None of the values below was calculated or measured; each is a machine-learned estimate of what the named method would yield. Some random noise has been added.

In the case of substitutional Ag on the La site complexed with Na at an interstitial site in rhombohedral AlLaO<sub>3</sub>, the E<sub>b</sub> (neutral pair from neutral constituents, positive = bound) from ML-predicted HSE is about 6.0 eV.
Property: binding energy (positive if they attract) (between neutral defects); system: a Co–Mo defect pair ($\mathrm{Co_{W}}$–$\mathrm{Mo_{i}}$) in 2H-WSe$_{2}$ (P6$_{3}$/mmc); ML-predicted HSE value: 4.0 eV.
Checked the ML-predicted HSE pairing energy (neutral pair from neutral constituents, positive if bound) for a nearest-neighbor Ti_Hf–Znᵢ pair in ordered Hf₀.₅Zr₀.₅O₂ (Pc, ordered arrangement of the alloy atoms) and got 1.8 eV.
If ML-predicted HSE is used for the Ruᵢ–Fᵢ center in boron nitride (F-43m), the resulting binding energy of the complex (positive = bound) for neutral defects is 4.9 eV.
The short answer is that the ML-predicted HSE neutral complex binding energy for the Co_Te substitutional defect adjacent to the Mo monovacancy in 1L-MoTe2 is 2.1 eV.
The entry for a vacancy of Cu next to Al on Cu's site in Cu2O (Pn-3m) records the ML-predicted HSE Eb (neutral defects, positive if bound) as 2.2 eV.
The ML-predicted HSE data give the E$_b$ (neutral defects, positive = bound) for the P-Mo pair ($\mathrm{P_{As}}$–$\mathrm{Mo_{i}}$) in CuAu-type In$_{0.5}$Ga$_{0.5}$As (atomically ordered alloy) as about 0.54 eV.
For reference, the ML-predicted HSE binding energy (positive if they attract) (between neutral defects) for Sb(C)-F(i) in 4H-silicon carbide (P63mc) is 3.02 eV.
The ML-predicted HSE number for the complex binding energy for neutral defects (positive if bound) of Hf on N's site next to Sb on O's site in Si2N2O (Cmc21) is about 1.6 eV.
Property: E_bind for neutral pair from neutral constituents (energy cost of separating the pair); system: a Se-for-O substitution complexed with a Cr-for-Ge substitution (Se_{O}–Cr_{Ge}) in rutile GeO2 (No. 136); ML-predicted HSE value: 1.1 eV.
Within ML-predicted HSE, the binding energy for neutral pair from neutral constituents (positive means attraction) for interstitial Pd next to interstitial Zr in 2H-WSe2 (P63/mmc) comes to 1.0 eV.
The pair binding energy for neutral pair from neutral constituents (positive if bound) for a nearest-neighbor Au_Sn–V_Sn pair in cassiterite (SnO2), according to ML-predicted HSE, is 1.4 eV.
The short answer is that the ML-predicted HSE defect-defect binding energy for a single Ag atom replacing W with Be substituting for W as its nearest neighbour in 1L-WSe2 (remark: all defects neutral) is 1.0 eV.
Q: What is the ML-predicted HSE complex binding energy (neutral pair from neutral constituents, positive if bound) for a defect pair of a Hf interstitial and a S dopant on a Se site in cubic zinc monoselenide? A: about 0.75 eV.
Checked the ML-predicted HSE pair binding energy (energy cost of separating the pair) for neutral pair from neutral constituents for Cu on Zn's site next to interstitial Zr in wurtzite ZnO (P63mc) and got 3.5 eV.
